Rough figures, taken from calculations and perturbed at random

ferroelectric orthorhombic HfO2, one Zr atom in place of a host Hf atom directly beside La occupying one Hf site / approximate HSE06 (remark: the host may rearrange around La_Hf–Zr_Hf(+2); the host may rearrange around La_Hf(+2)) / pair binding energy for a Fermi level at the host's own trapped hole's level 0.09 eV